Rough figures, taken from calculations and perturbed at random

We ran approximate HSE06 on C at an O site next to N in place of one O atom in monoclinic HfO2 (remark: a level of C_O–N_O may be missing) and found that its distance of the +1/-3 level below the conduction band is 1.85 eV.
We ran approximate HSE06 on N substituting for O next to N in place of one O atom in theta-Al2O3 (C2/m) and found that its fixed-charge binding energy for N_O(-1) + N_O(-1) → N_O–N_O(-2) is -0.61 eV.
When magnesium substituting for hafnium next to a vacancy on the oxygen site in HfZrO4 (Pc) (an ordered alloy) is calculated with approximate HSE06 (remark: the host may rearrange around Mg_Hf–v_O(+2); a lower state of Mg_Hf–v_O(+2) may be missing), the +2/0 ionization level above the VBM is 1.21 eV.